Surrogate-model predictions

Crystal	System	Method	Result
wurtzite ZnO	S on the O sublattice and substitutional Sb on the Zn site on neighbouring sites	ML-HSE06	binding energy of the pair in charge state +2 0.01 eV
monoclinic ZrO2	Ti on Zr's site next to interstitial Fe	ML-HSE06	E_B (neutral) 0.73 eV
wurtzite GaN	one Ta atom in place of a host Ga atom paired with the Ti-on-Ga substitution at nearest-neighbour distance	ML-HSE06	binding energy (positive if they attract) (Ta_Ga(+1) + Ti_Ga(0) → Ta_Ga–Ti_Ga(+1)) 0.45 eV
bixbyite In2O3	Mo occupying one In site and Te substituting for O on neighbouring sites	estimated HSE06	binding energy for all-neutral constituents 0.51 eV
cubic BN	S on N's site next to interstitial Li	surrogate HSE06	complex binding energy for total charge +2 -0.92 eV
rutile SnO2	Ni_i interstitial beside magnesium substituting for tin	ML-estimated HSE06	pair binding energy (Mg_Sn(0) + Ni_i(+2) → Mg_Sn–Ni_i(+2)) 2.19 eV
bulk 2H-WS2	nearest-neighbor pair of a W vacancy and a P atom occupying a W site	surrogate HSE06	binding energy (positive if they attract) (Fermi level at the valence band's top) 0.56 eV
4H-SiC	C vacancy beside a Ga atom occupying a C site	ML-HSE06	complex binding energy, Ga_C(-1) + v_C(-1) → Ga_C–v_C(-2) 1.13 eV
polar orthorhombic HfO2	Nb on Hf's site next to a vacancy of Hf	ML-estimated HSE06	binding energy of the neutral pair 2.8 eV
bulk 2H-MoS2	single Ta atom replacing Mo and Nb on the Mo sublattice on neighbouring sites	surrogate HSE06	energy gain upon Nb_Mo(-1) + Ta_Mo(-1) + h⁺ → Nb_Mo–Ta_Mo(-1) -0.22 eV
anatase TiO2	V_Ti-Co_i pair	ML-estimated HSE06	charge-neutral pair binding energy 4.32 eV
hexagonal La2O3	Zr substituting for La paired with the Sb-on-La substitution at nearest-neighbour distance	ML-predicted HSE06	fixed-charge binding energy (q = +1) 0.33 eV